Sr(111) in contact with Ca-terminated CaSnO₃(010) | ML-r²SCAN+rVV10 (remark: this method failed a lab check) | work of separation: 1.2 J/m²
amorphous Ge14Si7As17Te62 | ML-r²SCAN+D3 (remark: a learned potential made the glass) | estimated gap without tail states: 1.0 eV
Cs10Ag4AsPO8 (Pca21) | ML-r²SCANh | static permittivity: 8
melilite-type MgBa₂Ge₂O₇, C dopant on an O site | ML-r²SCAN with HSE06 band edges (remark: further charges may be stable) | transition level above valence band (0/-1): 3.5 eV